Neural-network predictions for known or invented materials (not first-principles results)

With ML-r2SCAN meta-GGA, we obtain for murdochite-type Mg6MnO8 (T = 300 K) a heat capacity at constant volume (Cv) of 3.08 MJ/(m³ K).

With ML-r2SCAN meta-GGA, we obtain for RbCaAlF6 (space group Imma) a hole density-of-states effective mass of 13.6 m_e.